# Values estimated by a neural network for materials that may not exist (not calculations)

With ML-r²SCAN+rVV10 with HSE06 band edges, we obtain for the CaWO4(001)/CaZrO3(010) interface, fit 2 a valence offset (film less substrate) of -1.10 eV.
Calculations on Sr vacancy diffusion in O5Si2Sr (space group No. 2) (ion charge: 2, path: the easiest) with ML-HSE06 on a learned potential's paths yield a migration barrier of 2.95 eV.
With ML-r²SCAN+D3, we obtain for non-crystalline Ge0.23Te0.71Se0.06 (remark: a learned potential made the glass) a formation energy of 0.06 eV/atom.
Calculations on KInS2 (space group P212121) with ML-r²SCAN+rVV10 yield a bulk modulus of 26.6 GPa.
With ML-r2SCAN, we obtain for Al9Ga (1 1 0) (space group No. 55) a work function of 4.17 eV.
With ML-r2SCAN, we obtain for GeMn3 (1 1 0) (space group No. 86) a work function of 3.99 eV.
With ML-r2SCAN, we obtain for AlMg2NaSe4 (space group No. 121) a hole mass of 1.79 m_e.
Calculations on TaPd24Cu2Zn10Al11 (space group P-3m1) with ML-r2SCAN yield a shear modulus of 37.6 GPa.
Calculations on CSc2Si2Y2 (space group No. 139) with ML-r2SCAN yield an estimated band gap of 0.00 eV.
With ML-r²SCAN+U and HSE06, we obtain for F6SrW (space group No. 148) a static permittivity of 5.25.
With ML-r2SCAN, we obtain for B6Cr2NiY2 (space group No. 65) a resistivity at 300 K of 47 μΩ cm.
With ML-r²SCAN+rVV10 with HSE06 band edges, we obtain for the LaGaO3(120)–TiN(001) interface an electron barrier of 1.42 eV.
With ML-r²SCAN and HSE06, we obtain for CuFNaO4Se (space group No. 15) an electronic permittivity of 2.74.
With ML-HSE06, we obtain for substitutional dysprosium on the germanium site in TlBiGe2O6 (space group P-1) (remark: further charges may be stable; 4f levels left out) a transition level above valence band (+1/0) of 0.67 eV.
With ML-HSE06, we obtain for amorphous Al78Ta10Si8La4 oxide (remark: a learned potential made the glass) an estimated gap with tail states of 5.29 eV.
With ML-r2SCAN, we obtain for Au2FeZr5 (space group No. 55) an estimated band gap of 0.00 eV.
Calculations on a Ti3Se4(10-10) contact to InSe(0001) (P63/mmc) with ML-r²SCAN+rVV10 with HSE06 band edges (remark: this method failed a lab check) yield an electron barrier of 0.23 eV.
Calculations on a dilute F solute on C's site in C (space group P63/mmc) with ML-r²SCAN+rVV10 yield a heat of solution from its element of 4.60 eV.
Calculations on F on O's site in SrSbO3 (space group P21/c) with ML-r²SCAN with HSE06 band edges (remark: further charges may be stable) yield a transition level above valence band (+1/0) of 1.66 eV.
Calculations on Co3MnNi12 (space group No. 123) with ML-r2SCAN yield an energy of formation of -0.06 eV per atom.
With ML-r²SCAN+rVV10 with HSE06 band edges, we obtain for P63mc BeO(10-10) on P21/c TaON(11-1) a valence offset (film less substrate) of -1.34 eV.
Calculations on Al3NdO7Zn (space group No. 9) with ML-r²SCAN, quasi-harmonic to first order yield a mean linear thermal expansion at 300 K by r2SCAN of 5.3 10⁻⁶/K.
With ML-r2SCAN, we obtain for HfSiO4 covered by crystalline Mo3Pd (remark: a learned potential made the glass) a unrelaxed work of separation of 1.58 J/m².
With ML-HSE06, we obtain for Ca2HgSb2 (space group No. 36) an estimated band gap of 0.58 eV.